Approximate values: calculated results with some random noise added.

Within approximate r²SCAN+rVV10, the unrelaxed work of separation for a NiTe2 contact to monolayer MoTe2 comes to about 0.63 J/m².
[approximate r2SCAN meta-GGA] The unrelaxed work of separation for amorphous ZrO2 covered by largely disordered Al, with 4.5 interfacial O atoms per nm² (remark: a learned potential made the glass) is 2.9 J/m².
Q: What is the approximate r²SCAN+rVV10 unrelaxed work of separation for monolayer TiS3 on In(001)? A: about 0.5 J/m².
Approximate r²SCAN+rVV10 predicts the unrelaxed work of separation for a CoSi2(111) contact to monolayer MoSSe (S side down) to be about 0.30 J/m².
The unrelaxed work of separation for an Y(10-10) contact to monolayer WS2, according to approximate r²SCAN+rVV10, is 1.6 J/m².
Using approximate r²SCAN+rVV10, we find that the unrelaxed work of separation for an Y(0001) contact to monolayer ZrSe2 is about 2.04 J/m².
System: largely disordered Pb3Be on amorphous ZrO2 with 4.5 O/nm² between them (remark: a learned potential made the glass); functional: approximate r2SCAN meta-GGA; unrelaxed work of separation: 3.3 J/m².
For a system consisting of amorphous HfSiO4 covered by CrNi (remark: a learned potential made the glass), the approximate r2SCAN meta-GGA unrelaxed work of separation is about 0.89 J/m².
For reference, the approximate r2SCAN meta-GGA unrelaxed work of separation for AlW on amorphous ZrO2 (remark: a learned potential made the glass) is 1.89 J/m².
We report the approximate r2SCAN meta-GGA unrelaxed work of separation for amorphous HfSiO4 covered by crystalline Ta3TiN4, with 4.5 interfacial O atoms per nm² (remark: a learned potential made the glass) as about 3.4 J/m².
We report the approximate r2SCAN meta-GGA unrelaxed work of separation for amorphous ZrO2 covered by crystalline Ru3Pt, with 7 interfacial O atoms per nm² (remark: a learned potential made the glass) as 1.16 J/m².
Within the approximate r²SCAN+rVV10 approximation, the unrelaxed work of separation for monolayer α-In2Se3 (octahedral In down) on VSe2 takes the value about 0.37 J/m².
With the approximate r²SCAN+rVV10 functional, the unrelaxed work of separation for monolayer phosphorene on Tl(10-10) works out to about 0.37 J/m².
This section concerns monolayer GeSe on Mo(110) (remark: the sheet didn't stay whole), whose unrelaxed work of separation in approximate r²SCAN+rVV10 is about 4.62 J/m².
If you need the unrelaxed work of separation for crystalline NbZr on amorphous Al2O3 with 7 O/nm² between them (remark: a learned potential made the glass), approximate r2SCAN meta-GGA gives about 1.92 J/m².
For the unrelaxed work of separation for amorphous HfO2 covered by crystalline Ta, with 4.5 interfacial O atoms per nm² (remark: a learned potential made the glass), the approximate r2SCAN meta-GGA value is about 3.17 J/m².
